| formula | symmetry | method | predicted bandgap [eV] |
|---|---|---|---|
| CoTi$_{2}$Zr | P4/mmm, #123 | ML-DFT (r2SCAN) | 0.00 |
| ZrSb2 | C2/m | ML-DFT (PBEsol) | 0.00 |